Compound; Space group; Functional; Hole mass [m_e]
Ba4CuNiWO9; #6; ML-r²SCAN+U; 3.0
Sb2Sn2O7; Fd-3m; ML-r²SCAN; 2.9
FeTi3TaO10; #74; ML-r²SCAN+U; 2.1
C8H18Co2Au2N2; #164; ML-r²SCAN+rVV10; 3
Pb8Zr7MoO24; #221; ML-r²SCAN; 4
RaIrF6; #12; ML-r²SCAN+U; 16
LiGaSiSe4; #82; ML-r²SCAN; 1.2
BaSc2S4; #62; ML-r²SCAN+rVV10; 0.8
ordered CuGaSe0.5S1.5; #5; ML-r²SCAN; 0.8
C12H32CuF2N4O4; #2; ML-r²SCAN+rVV10; 31
Na5ReO6; #12; ML-r²SCAN; 9
K2Na6Bi2O4Te3; #2; ML-r²SCAN+rVV10; 2.3